Estimates, from a fitted model

Each compound, then its ML-estimated atomic volume [Å³]
RhH$_{17}$N$_{4}$I$_{2}$O$_{3}$ (P2$_{1}$/c, #14) is 11.2
cesium ytterbium cerium sulfide Cs$_{3}$Yb$_{2}$Ce$_{3}$S$_{9}$ is 30
ordered Cs$_{0.5}$Li$_{0.5}$H$_{2}$SePO$_{3}$ is 15.3
potassium nickel selenide KNi$_{3}$Se$_{3}$ is 20
BaCaMgO$_{7}$Si$_{2}$ is 13.4
gadolinium osmium oxide Gd$_{2}$Os$_{2}$O$_{7}$ is 12.3
NaNdP$_{2}$SnO$_{7}$H$_{4}$ is 12.6
Nb$_{4}$N$_{3}$Se$_{2}$ is 14.2
rubidium copper bromide Rb$_{11}$Cu$_{6}$Br$_{23}$ is 33
yttrium strontium gallium sulfide Y$_{2.94}$Sr$_{0.06}$GaS$_{6}$ is 23
H$_{10}$C$_{9}$Cl$_{2}$ is 10.6
BiLaPt$_{2}$ intermetallic (P6$_{3}$/mmc, #194) is 23
EuInNi (Pnma) is 22
C$_{6}$O$_{2}$NIF$_{4}$ is 14.7
Lu$_{0.2}$Eu$_{0.8}$IO is 24
Tb$_{6}$BaSi$_{2}$Se$_{14}$ is 25